Mn2W3O8 (manganese tungsten oxide) [P6_3mc, No. 186] by ML-r2SCAN+U → mean electron effective mass 6.0 electron masses
Ra2GdPaO6 (radium gadolinium protactinium oxide) [Fm-3m, No. 225] by ML-r2SCAN → bulk modulus 122 GPa
crystalline MoC in contact with amorphous SiO2 by ML-r2SCAN (remark: a learned potential made the glass) → unrelaxed work of separation 0.72 J/m²
Ag8Te3S [P1] by ML-r2SCAN → formation energy -0.06 eV per atom